Estimated by a model fitted to DFT

[ML-estimated r2SCAN+rVV10] Pt2Ge3(100) deposited on Mo2GaC(0001): interfacial work of separation = 3.78 J m⁻²
[ML-estimated r2SCAN+rVV10] Mo5Si3(110) deposited on NbC(100): interfacial work of separation = 2.75 J m⁻²
[ML-estimated r2SCAN+rVV10] Cmcm ZrSi(010) on P-43m Cu3TaS4(100) (remark: this method failed a lab check: work of separation): interfacial work of separation = 1.26 J m⁻²
[ML-estimated r2SCAN+rVV10] HoRh(110) deposited on Ba3P2O8(0001) (remark: this method failed a lab check: work of separation): interfacial work of separation = 0.88 J m⁻²
[ML-estimated r2SCAN+rVV10] Ia-3 AgSbF6(110) on P3221 SiO2(10-11): interfacial work of separation = 1.96 J m⁻²
[ML-estimated r2SCAN+rVV10] Mo(111) deposited on CuAl(001): interfacial work of separation = 4.02 J m⁻²
[ML-estimated r2SCAN+rVV10] B6P(10-11) deposited on InAs(100): interfacial work of separation = 2.54 J m⁻²
[ML-estimated r2SCAN+rVV10] Au(110) deposited on Cd2GeAs4(001) (remark: this method failed a lab check: work of separation): interfacial work of separation = 1.35 J m⁻²
[ML-estimated r2SCAN+rVV10] YGe3(001) deposited on AlB2-type YSi2(11-20): interfacial work of separation = 1.7 J m⁻²
[ML-estimated r2SCAN+rVV10] Cr3Si(111) deposited on Mo2C(010): interfacial work of separation = 5.32 J m⁻²
[ML-estimated r2SCAN+rVV10] Li2PdO2(001) deposited on AlP(111)B: interfacial work of separation = 0.38 J m⁻²
[ML-estimated r2SCAN+rVV10] HfGe2(010) deposited on Mg(0001): interfacial work of separation = 1.96 J m⁻²
[ML-estimated r2SCAN+rVV10] Al(100) deposited on PdGe(011): interfacial work of separation = 1.99 J m⁻²
[ML-estimated r2SCAN+rVV10] Fm-3m VH2(111) on Fm-3m HfB12(110): interfacial work of separation = 3.2 J m⁻²
[ML-estimated r2SCAN+rVV10] Pd3Sn(100) deposited on Cr3C(011): interfacial work of separation = 4.2 J m⁻²
[ML-estimated r2SCAN+rVV10] F-43m CdS(110) on C2/c Li3TaO4(001): interfacial work of separation = 0.56 J m⁻²
[ML-estimated r2SCAN+rVV10] TaAs(103) deposited on Rb2Se3(110) (remark: this method failed a lab check: work of separation): interfacial work of separation = 0.73 J m⁻²
[ML-estimated r2SCAN+rVV10] ZrC(100) deposited on La2Sn2O7(100) (remark: this method failed a lab check: work of separation): interfacial work of separation = 1.74 J m⁻²
[ML-estimated r2SCAN+rVV10] R-3m Bi(01-15) on R-3m RbDyO2(10-14) (remark: this method failed a lab check: work of separation): interfacial work of separation = 0.45 J m⁻²
[ML-estimated r2SCAN+rVV10] Nb5N6(10-10) deposited on Ta3I7(001) (remark: this method failed a lab check: work of separation): interfacial work of separation = 0.88 J m⁻²
[ML-estimated r2SCAN+rVV10] K3Bi(0001) deposited on InF3(0001): interfacial work of separation = 1.17 J m⁻²
[ML-estimated r2SCAN+rVV10] Au(100) deposited on Pb2ZrTiO6(110) [perovskite (100)] (remark: this method failed a lab check: work of separation): interfacial work of separation = 1.03 J m⁻²
[ML-estimated r2SCAN+rVV10] Pnma SrY2O4(001) on P42/mnm MnF2(110): interfacial work of separation = 1.15 J m⁻²
[ML-estimated r2SCAN+rVV10] P63/mmc Mg(10-10) on I4/mcm CoSn2(110): interfacial work of separation = 1.67 J m⁻²
[ML-estimated r2SCAN+rVV10] K(110)/BaF2(111) interface (remark: this method failed a lab check: a work of adhesion's change between two substrates): interfacial work of separation = 0.3 J m⁻²
[ML-estimated r2SCAN+rVV10] Cu(111) on MgO(110) (rock salt structure) (remark: this method failed a lab check: a work of adhesion's change between two substrates): interfacial work of separation = 1.59 J m⁻²
[ML-estimated r2SCAN+rVV10] PaN(111) deposited on NaRhO2(10-14) (remark: this method failed a lab check: work of separation): interfacial work of separation = 5.68 J m⁻²
[ML-estimated r2SCAN+rVV10] YbSi2(11-20) deposited on Tc(10-10): interfacial work of separation = 3.57 J m⁻²
[ML-estimated r2SCAN+rVV10] YAg(110) deposited on RbDyO2(0001) (remark: this method failed a lab check: work of separation): interfacial work of separation = 0.28 J m⁻²
[ML-estimated r2SCAN+rVV10] I4/mmm TiGa3(001) on Pm-3m HoHg(110): interfacial work of separation = 2.4 J m⁻²
[ML-estimated r2SCAN+rVV10] TaSi2(10-10) deposited on Li2Te(110) (remark: this method failed a lab check: work of separation): interfacial work of separation = 1.17 J m⁻²
[ML-estimated r2SCAN+rVV10] In(101)/YPO4(100) interface (remark: this method failed a lab check: a work of adhesion's change between two substrates): interfacial work of separation = 0.47 J m⁻²